Estimated by a model fitted to DFT

With estimated r²SCAN+rVV10, we obtain for Pm-3m ScAl3(111) on Pmmn Ag3Sn(100) a work of separation of 2.18 J/m². Calculations on a cubic BeS (110)/cubic Bi$_2$Sn$_2$O$_7$ (110) stack with estimated r²SCAN+rVV10 yield a work of separation of 0.64 J/m². Calculations on a tetragonal CdSnAs$_2$ (101)/rhombohedral RbIO$_3$ (11$\bar{2}$0) stack with estimated r²SCAN+rVV10 yield a work of separation of 0.39 J/m². Calculations on Nb(110) on Si-ended RuSi(111) (caesium chloride structure) with estimated r²SCAN+rVV10 (remark: this method has passed no lab check, and failed one on pairs that react) yield a work of separation of 4.05 J/m². With estimated r²SCAN+rVV10, we obtain for a cubic LaPb$_3$ (100)/cubic Yb (100) stack a work of separation of 1.74 J/m². With estimated r²SCAN+rVV10, we obtain for P63/mmc Nb4AlC3(0001) on I41/amd TiO2(112) (remark: this method failed a lab check: work of separation) a work of separation of 2.21 J/m². With estimated r²SCAN+rVV10, we obtain for a cubic Rb$_2$S (111)/high-temperature BaSiO$_3$ (001) stack a work of separation of 0.46 J/m². With estimated r²SCAN+rVV10, we obtain for a cubic La$_2$O$_3$ (110)/cubic ZnSe (110) stack a work of separation of 1.19 J/m². With estimated r²SCAN+rVV10, we obtain for P6/mmm BaAg5(10-10) on R3m GeTe(11-20) (remark: this method failed a lab check: work of separation) a work of separation of 1.16 J/m². With estimated r²SCAN+rVV10, we obtain for a hexagonal TiSe (10$\bar{1}$0)/cubic Ta$_3$Al$_2$C (110) stack a work of separation of 2.43 J/m². Calculations on a cubic ScPt (111)/orthorhombic CaSc$_2$O$_4$ (001) stack with estimated r²SCAN+rVV10 (remark: this method failed a lab check: work of separation) yield a work of separation of 1.52 J/m². With estimated r²SCAN+rVV10, we obtain for an orthorhombic Ca$_2$Si (011)/cubic Rb$_2$Te (110) stack a work of separation of 0.53 J/m². Calculations on Im-3m Cr(111) on Pm-3m ZrRu(110) with estimated r²SCAN+rVV10 yield a work of separation of 3.61 J/m². Calculations on P63/mmc Mg(0001) on Pnma Co2Si(101) with estimated r²SCAN+rVV10 yield a work of separation of 2.86 J/m². Calculations on P4/mmm MnPt(001) on Pm-3m Cu3Au(100) with estimated r²SCAN+rVV10 yield a work of separation of 3.12 J/m². Calculations on an orthorhombic BaI$_2$ (001)/hexagonal BeO (10$\bar{1}$0) stack with estimated r²SCAN+rVV10 yield a work of separation of 0.45 J/m². Calculations on a CrB-type NiB (010)/α-Ga (111) stack with estimated r²SCAN+rVV10 yield a work of separation of 2.21 J/m². With estimated r²SCAN+rVV10, we obtain for a monoclinic Ta$_2$Te$_3$ (20$\bar{1}$)/rutile-type RuO$_2$ (101) stack a work of separation of 0.45 J/m². Calculations on the Zr-terminated SrZrO$_3$ (101)/Sc (0001) interface with estimated r²SCAN+rVV10 (remark: this method failed a lab check: a work of adhesion's change between two substrates) yield a work of separation of 1.95 J/m². With estimated r²SCAN+rVV10, we obtain for a face-centered cubic Rh (111)/post-perovskite CaPtO$_3$ (010) stack (remark: this method failed a lab check: work of separation) a work of separation of 1.43 J/m². Calculations on a tetragonal WSi$_2$ (110)/tetragonal TiAl$_3$ (101) stack with estimated r²SCAN+rVV10 yield a work of separation of 3.7 J/m². Calculations on Pm-3m YPt3(110) on Pnma CaSnO3(010) with estimated r²SCAN+rVV10 (remark: this method failed a lab check: work of separation) yield a work of separation of 2.08 J/m². With estimated r²SCAN+rVV10, we obtain for a hexagonal MoC (10$\bar{1}$0)/cubic HfN (100) stack a work of separation of 3.74 J/m². Calculations on the B-terminated Ta$_2$B (001)/Cu$_3$Au (111) interface with estimated r²SCAN+rVV10 (remark: this method has passed no lab check, and failed one on pairs that react) yield a work of separation of 3.41 J/m².